# Neural-network predictions for materials that may not exist (not calculations)

When K7CuLu2B15O30 (R32) is calculated with ML-r²SCAN shifted to the HSE06 gap, the photovoltaic efficiency limit of a 0.5 μm film from direct optical transitions is 0.0 %.
When VBiSbAsCl16 (Cc) is calculated with ML-r²SCAN+rVV10, the phonon zero-point energy EZP is 31.5 meV per atom.
When PtPbSr₂O₆ (P2₁/c) (for T = 300 K) is calculated with ML-DFT-r2SCAN, the thermal-conductivity-weighted median phonon lifetime is 7.6 ps.
When TiSc₂C₃ (I4/mmm) is calculated with ML-DFT-r2SCAN, the elastic stiffness C44 is 107.8 GPa.
We ran ML-r²SCAN+rVV10 on Li₃Nd₂CsTe₅ (Cmcm) (remark: 4f levels left out) and found that its predicted band-gap deformation potential dE_g/d ln V is 2.62 eV.
We ran ML-DFT-r2SCAN on UZnBa₂O₆ (P1̄) and found that its elastic stiffness C33 is 166 GPa.
We ran ML-HSE06 with spin–orbit coupling on the In₀.₀₆₂₅Al₀.₆₈₇₅Ga₀.₂₅N–In₀.₁₂₅Al₀.₃₇₅Ga₀.₅N heterointerface, strained to Cd₀.₂₅Zn₀.₇₅O (0001) and found that its predicted band gap of In₀.₁₂₅Al₀.₃₇₅Ga₀.₅N is 3.02 eV.
When Hf₄H₆N₁₄Ni (P1̄) is calculated with ML-r²SCAN+rVV10, the hole density-of-states effective mass is 4.0 m0.